Rb6ZnCuBr5Cl5 (Ibam); ML-hybrid DFT (HSE06); electronic permittivity: 2.70
CaY2F8 (P21/m, no. 11); ML-DFT (r2SCAN); electronic permittivity by r2SCAN: 2.38
K2FeBr4 (P-1, no. 2); ML-hybrid DFT (HSE06); electronic permittivity: 2.84
Pd3AuOF8 (Cc, no. 9); ML-hybrid DFT (HSE06); electronic permittivity: 4.85
Ag3HgHo12O32 (P222, no. 16); ML-DFT (r2SCAN); electronic permittivity by r2SCAN: 5.95
Si2P2O6 (Pc); ML-r2SCAN and r2SCAN+rVV10; electronic permittivity: 2.90
CoVO4 (Cmmm, no. 65); ML-r2SCANh; electronic permittivity: 9.4
Cs5AsCl2OF4 (Immm, no. 71); ML-hybrid DFT (HSE06); electronic permittivity: 2.41
AlOF (R-3m, no. 166); ML-DFT (r2SCAN); electronic permittivity: 2.31
RbOCN (Cm, no. 8); ML-DFT (r2SCAN); electronic permittivity by r2SCAN: 2.25
BaTiTeO6 (P312, no. 149); ML-DFT (r2SCAN); electronic permittivity by r2SCAN: 3.67
MgCl2·6H2O (P321, no. 150); ML-hybrid DFT (HSE06); electronic permittivity: 2.29